crystal	symmetry	functional	result
tetragonal ZnIn₂PbP₄	I-42m, no. 121	ML-r²SCAN and r²SCAN+rVV10	high-frequency relative permittivity 13
Sn15VO32	P1	ML-HSE06	high-frequency relative permittivity 4.2
monoclinic InWBO₆	P2₁, no. 4	ML-r2SCAN	high-frequency relative permittivity 4.2
orthorhombic SrSn₂O₃	Pnma, no. 62	ML-r2SCAN	high-frequency relative permittivity 5.2
SrSiRuO5	P21/c	ML-r²SCAN and HSE06	high-frequency relative permittivity 4.7
orthorhombic Sr₂Y₂Se₅	Pnma, no. 62	ML-r2SCAN	high-frequency relative permittivity 5.8
triclinic Ba₆Ge₂ON₆	P-1, no. 2	ML-HSE06	high-frequency relative permittivity 5.3
rhombohedral Rb₂TaCl₆	R3m, no. 160	ML-r²SCAN+U and HSE06	high-frequency relative permittivity 3.0
CdInF3	P-1	ML-HSE06	high-frequency relative permittivity 4.1
Cu2ZnTi2Nb2O12	Pnnn	ML-HSE06, on the structure from r²SCAN+U	high-frequency relative permittivity 5.4
tetragonal Ca₂TeF₂	I4/mmm, no. 139	ML-r2SCAN	high-frequency dielectric constant ε∞ (r2SCAN) 4.5
tetragonal RbNa₂CrO₄	I-42m, no. 121	ML-HSE06	high-frequency relative permittivity 2.7
triclinic K₄WO₅	P-1, no. 2	ML-r2SCAN	high-frequency relative permittivity 2.9
orthorhombic Au₂S(SeS₃)₂	Pba2, no. 32	ML-r²SCAN and r²SCAN+rVV10	high-frequency relative permittivity 7.2
Gd5Y3O12	C2/c	ML-r²SCANh	high-frequency relative permittivity 3.7
monoclinic Na₂LuSiN₃	C2/m, no. 12	ML-r2SCAN	high-frequency dielectric constant ε∞ (r2SCAN) 4.5